Wherever a method is named below, the value is a machine-learned estimate of what it would give, not a calculation or measurement. Some random noise has been added.

As for vanadium substituting for Si and a single Sr atom replacing Si in adjacent positions in the silicon lattice, the binding energy (cost of moving the two defects far apart, all species neutral) with ML-estimated HSE06 comes out at about 3.09 eV.
Here the best-site segregation energy (interface minus semiconductor interior) for the C interstitial where ZrSi meets Si(110) (remark: an idealized interface) is given by ML-estimated r2SCAN as -2.25 eV.
Entry for one Mg atom in place of a host Si atom at the junction of VSi2 and SiGe(001) (remark: an idealized interface): ML-estimated r2SCAN segregation energy (dopant energy at the best interface site minus that inside the semiconductor) = -1.5 eV.
Next is the nearest-neighbour pair of the Pt_i defect and one Bi atom in place of a host O atom in BeO, where ML-estimated HSE06 puts the association energy (energy released on pairing, with all species neutral) at about 6.3 eV.
With ML-estimated r2SCAN, the best-site segregation energy (interface minus semiconductor interior) for the NiAs (NiAs type)/Ge(001) heterointerface hosting one Pd atom in an interstitial position (remark: an idealized interface) is about -1.75 eV.
For the CuPd(110)/La2SiO5(-101) (X1 oxyorthosilicate structure) stack with 1.1e15 O atoms per square centimetre between the layers (remark: this method failed a lab check: a work of adhesion's change between two substrates), ML-estimated r2SCAN+rVV10 gives the work of adhesion (energy per area to part the interface into relaxed surfaces, leaving the impurity where the energy is lower) as 1.1 J/m².
Question: For the H interstitial in the first coordination shell of the Zn_Si substitutional defect in SiGe (F-43m), what is the defect binding energy (pair and separate parts all uncharged, positive means bound) in ML-estimated HSE06? Answer: about 1.9 eV.
Question: For N on the S sublattice in the first coordination shell of the Zr adatom in monolayer WS2 (remark: all defects neutral), what is the defect-defect binding energy in ML-estimated HSE06? Answer: about 3.8 eV.
System: the complex formed when the Mn_i defect joins the vacancy-dopant cluster Mg4V in Si (Fd-3m) (remark: all defects neutral); functional: ML-estimated HSE06; binding energy of the added interstitial: 2.3 eV.
The separation energy per unit area (after relaxation, impurity kept on the side that minimizes the energy) for a film of W(110) on ZrN(001) (rock salt structure) with 4.8 atoms of F per square nanometre at the interface (remark: this method has passed no lab check, and failed one on pairs that react), according to ML-estimated r2SCAN+rVV10, is about 1.1 J/m².
System: the Ni(001)/rock salt-type MgO(001) boundary decorated with 13.9 atoms of B per square nanometre (remark: this method failed a lab check: a work of adhesion's change between two substrates); functional: ML-estimated r2SCAN+rVV10; relaxed separation work: 1.7 J/m².
